# Predictions of a model fitted to DFT for known or invented materials (not first-principles results)

Crystal	Space group	Method	Result
CrCoSb2O7	P1	ML-r2SCAN+U and HSE06	optical permittivity ε_opt 4.35
HfO5W	C2/c	ML-HSE	optical permittivity ε_opt 3.52
PbSi4O9	P-6m2	ML-r²SCAN	electronic dielectric permittivity εel (r2SCAN meta-GGA) 3.08
ScF3	C2/m	ML-HSE	optical permittivity ε_opt 1.96
MgTm2S4	Pnma	ML-r²SCAN	optical permittivity ε_opt 5.01
VLa3O6	R-3	ML-r2SCAN+U and HSE06	optical permittivity ε_opt 4.02
Cu2Cr3Sb3N4O24	Cc	ML-HSE06, on the structure from r2SCAN+U	optical permittivity ε_opt 3.68
Cu3PaSe4	P-43m	ML-r2SCAN and r2SCAN+rVV10	optical permittivity ε_opt 8.1